compound & space group & system & functional & remark & formation energy in the -1 charge state with the Fermi level at the valence band maximum [eV] \\
\hline
GeO8Ti3 & #1 & Al atom occupying a Ge lattice site (Al_Ge), under the most favorable growth conditions for the defect & ML-r²SCAN with HSE06 band edges & further charges may be stable & 2.5 \\
YScPt2Sb2 & Pm & Mg on Sc's site, in the growth that favours it most & ML-r²SCAN with HSE06 band edges & further charges may be stable & 0.2 \\
Ca2InAlO5 & Imma & interstitial H, in the growth that favours it most & ML-r²SCAN with HSE06 band edges & further charges may be stable & 5.0 \\
Be3MgTe4 & #215 & Be antisite on the Te site (Be_Te), under the most favorable growth conditions for the defect & ML-r²SCAN+rVV10 with HSE06 band edges & further charges may be stable & 5.5 \\